compound & space group & system & theory & result \\
\hline
HgMg₃BaTe₅ & No. 198 & calculated at 300 K & ML-r2SCAN+rVV10 & isotope-pure lattice thermal conductivity (LTC) 0.5 W m⁻¹ K⁻¹ \\
AgCoNb & No. 67 & - & ML-r²SCAN & predicted band gap 0.0 eV \\